Estimates from a network trained on simulations:

Calculations on a (110)-oriented surface of V5Se4 in #87 with ML-DFT (r2SCAN) yield an E_surf of 0.55 J/m2.
Calculations on a (100)-oriented surface of Ti5Nb5As6 in #38 with ML-DFT (r2SCAN) yield an E_surf of 1.62 J/m2.
Calculations on a (110)-oriented surface of MgZnBeS3 in #8 with ML-r2SCAN+rVV10 yield an E_surf of 0.71 J/m2.
With ML-DFT (r2SCAN), we obtain for a (100)-oriented surface of BaPd2O3 in #65 an E_surf of 1.04 J/m2.